Estimates for ideal, clean interfaces

{"formula": "cubic LaCd(111)/rhombohedral cesium oxide (0001) stack", "xc": "ML-r2SCAN+rVV10", "remark": "this method failed a lab check: work of separation", "interfacial work of separation [J/m^2]": 0.62}
{"formula": "pyrochlore calcium pyrotantalate (110)/pyrochlore lanthanum zirconate (110) stack", "xc": "ML-r2SCAN+rVV10", "interfacial work of separation [J/m^2]": 2.84}
{"formula": "bcc potassium(110)/tetragonal silver pertechnetate (001) stack", "xc": "ML-r2SCAN+rVV10", "remark": "this method failed a lab check: work of separation", "interfacial work of separation [J/m^2]": 1.32}
{"formula": "α-BaCu2S2(001)/orthorhombic molybdenum trioxide (100) stack", "xc": "ML-r2SCAN+rVV10", "interfacial work of separation [J/m^2]": 0.88}
{"formula": "Fm-3m Cu(100) on Pm-3m LiTl(110)", "xc": "ML-r2SCAN+rVV10", "interfacial work of separation [J/m^2]": 2.08}
{"formula": "Pa-3 CoS2(100) on Pm-3n Mo3Ge(100)", "xc": "ML-r2SCAN+rVV10", "interfacial work of separation [J/m^2]": 3.34}
{"formula": "Pu2C3-type yttrium sesquicarbide (110)/rhombohedral sodium yttrium sulfide (0001) stack", "xc": "ML-r2SCAN+rVV10", "remark": "this method failed a lab check: work of separation", "interfacial work of separation [J/m^2]": 0.93}
{"formula": "orthorhombic copper germanium telluride (010)/D03 triiron aluminide (100) stack", "xc": "ML-r2SCAN+rVV10", "interfacial work of separation [J/m^2]": 2.03}